Surrogate-model predictions

[surrogate HSE06] 2H-WSe2, Na substituting for W paired with Re on the W site: binding energy of the -2 complex = 1.36 eV
[ML-predicted HSE06] wurtzite GaN, nearest-neighbour configuration of an interstitial Li atom and the C_Ga substitutional defect (remark: shallow levels aren't counted): thermodynamic +2/+1 level above the valence band = 2.86 eV
[surrogate HSE06] CaF2 [Fm-3m], O at a F site paired with an extra, interstitial Cu atom: binding energy (positive if they attract) (O_F(-1) + Cu_i(-1) → O_F–Cu_i(-2)) = -0.01 eV
[estimated HSE06] zinc-blende InP [F-43m], single In vacancy directly beside one O atom in place of a host P atom (remark: shallow levels aren't counted): (0/-1) level measured from the valence band maximum = 0.43 eV
[surrogate HSE06] SiO2 [P3221], Pd on interstitial sites, q = +2, α-quartz: migration barrier = 0.52 eV
[surrogate HSE06] rutile SnO2, Sc on the Sn sublattice paired with one W atom in place of a host Sn atom at nearest-neighbour distance: binding energy (attraction positive) for Sc_Sn(-1) + W_Sn(+1) → Sc_Sn–W_Sn(0) = 0.73 eV
[ML-HSE06] rock-salt MgO, Ti_Mg substitution beside Re on the Mg site: binding energy of the complex formed via Re_Mg(+1) + Ti_Mg(+1) → Re_Mg–Ti_Mg(+2) = -0.15 eV
[estimated HSE06] hexagonal La2O3, first-neighbour pair formed by one Hf atom in place of a host La atom and one Ba atom in place of a host La atom: stabilization energy of the pair in Ba_La(0) + Hf_La(+1) → Ba_La–Hf_La(+1) = 0.45 eV
[surrogate HSE06] alpha-Al2O3, Fe on Al's site next to a vacancy of Al: binding energy of the +1 complex = 0.88 eV
[ML-predicted HSE06] InGaZnO4 [P2/m], Be on In's site next to Lu on In's site, an ordered alloy (remark: shallow levels aren't counted): thermodynamic +1/0 level above the valence band = 0.47 eV
[ML-predicted HSE06] baddeleyite (ZrO2), complex of an extra, interstitial Cl atom and a F interstitial (remark: shallow levels aren't counted): E(+2/+1) − E_VBM = 0.61 eV
[estimated HSE06] 4H-SiC [P63mc], nearest-neighbor pair of interstitial Ni and Ge replacing a Si atom: binding energy for Ge_Si(0) + Ni_i(0) → Ge_Si–Ni_i(0) = 0.08 eV